Estimates for ideal, clean interfaces

Pt3Sn(111) on MgB2(10−11) (aluminium diboride structure) / surrogate r2SCAN+rVV10 (remark: this method has passed no lab check, and failed one on pairs that react) / interfacial cleavage energy: 2.9 J m-2
In(101)/SrCl2(111) / surrogate r2SCAN+rVV10 (remark: this method failed a lab check: work of separation) / work of separation (WoS): 0.2 J m-2